Estimates, from a fitted model

Columns: ML-estimated band gap [electron volts]; ML-estimated bulk modulus [GPa]; ML-estimated enthalpy of formation [eV/atom]; ML-estimated thermal expansion coefficient α [10⁻⁶/K]; ML-estimated isotropic shear modulus [GPa]
RbTiAg$_{3}$Te$_{4}$ 1.30 20.2 -0.55 19.8 8.0
KCrO$_{5}$ 1.95 19.5 -1.36 36.2 8.7
Rb$_{8}$BaO$_{6}$F$_{4}$ 3.80 30.6 -2.01 30.4 11.3
NaCrBr$_{4}$ 2.16 14.9 -1.27 28.1 8.0
K$_{2}$CdSnO$_{4}$ 3.34 81 -1.77 14.7 39.2
Li0.06Cu0.94Cl 3.20 40.0 -0.77 15.2 10.3
LiTa$_{3}$(BiS$_{3}$)$_{4}$ 1.08 45.4 -0.78 13.0 22.7
monoclinic K$_{3}$RbS$_{2}$ [#12] 2.69 20.2 -1.32 30.1 9.4
AlAgSn$_{3}$Se$_{8}$ 1.39 32.6 -0.53 11.4 16.1
RbSnSbSe$_{5}$ 1.46 18.2 -0.56 21.8 10.4
Ta$_{6}$Cd$_{9}$Mo$_{2}$SO$_{31}$ 3.37 118 -2.21 7.4 45.0
BaTe$_{0.9}$S$_{0.1}$ 3.06 34.0 -2.05 14.8 18.8
Cs0.9Rb0.1F 9.55 25.2 -2.87 33.0 10.0
Nb$_{0.05}$Pb$_{0.95}$Se 0.25 52 -0.51 19.4 25.9
Ga$_{7}$InSb$_{8}$ 0.60 56 -0.20 6.5 31.0
In$_{2}$Se$_{2.63}$Te$_{0.37}$ 1.56 25.9 -0.60 9.8 12.5
Ag2BS3 2.47 45.3 -0.28 13.7 13.3
O$_{0.38}$S$_{0.62}$ 3.05 8.0 -0.62 28.9 6.1
CuP$_{3}$TeO$_{11}$ 2.83 43.3 -1.91 10.7 29.3
Ag$_{2}$Ge$_{2}$S$_{8}$Sr$_{3}$ 2.68 48.2 -1.25 13.7 23.4
Lu$_{0.44}$Nd$_{0.56}$VO$_{4}$ 3.57 126 -3.14 4.5 48.6
Si0.05Ge0.95S2 3.43 22.6 -0.46 9.7 15.2
KAl$_{5}$P$_{2}$Se$_{8}$ 2.59 27.7 -0.97 15.7 15.8
Ge(SeO$_{4}$)$_{2}$ 4.52 41.3 -0.96 13.3 30.7
RbFe$_{3}$SiO$_{7}$ 2.39 99 -2.13 8.6 42.5
K2Hg3Te4 [C2/c] 1.52 21.0 -0.54 24.3 9.4
Cs$_{2}$Ga$_{2}$O$_{5}$ 4.14 57 -1.90 17.4 23.6
Ba(MgN)$_{2}$ 2.32 82 -0.85 11.4 59
CsSbSe2O7 4.32 29.0 -1.37 22.1 18.4
NdCoTeO 0.89 68 -1.88 13.1 32.8
Zn$_{0.2}$Cd$_{0.8}$SnAs$_{2}$ 0.35 59 -0.17 5.7 26.6
Hg$_{0.15}$Cd$_{0.85}$P$_{2}$Sn 1.06 64 -0.17 5.6 30.6